Estimates, from a fitted model

Each compound, then its ML-estimated elastic constant C44 [GPa]
Y0.5Lu1.5O3: 78
Fe0.17Ni0.83: 122
Mg0.6Zn9.43Co2.84: 53
As3Er3Eu4O18: 54
Sc0.8Nd0.2: 27.5
Fe(BrO3)3: 16.8
OTaV: 108
PdSe8Sr2Ta2: 13.9
Al8C9W3: 136
Ti0.9Sn0.1N: 146
Co0.1Ni0.9: 130
F3LiSr: 50
Al0.784Sn0.016Co6.32W0.88: 158
Sn0.05Zr0.95W2O8: 28.1
Sm0.8Ce0.2: 23.1
ZrC0.188Ge0.752: 88
Cl19Li12Na3Ni2: 15.3
B2LuNi2O: 82
Ga2MgTe4: 23.3
H4Na3Nb3O11: 26.5
Pr0.25Nd0.75: 16.7
Ni3Sb7: 38.6
AgMgSr: 17.9
Mo3Sb6.56Te0.44: 68
Al2CuSiY4: 54
CrCoRu: 143
LiBrO3: 18.0
HoSe2Tl: 27.5
GeZn [#221]: 23.7
HoNNi2O2: 70
La0.4In0.6Pb3: 20.9
Ba(PF6)2: 9.5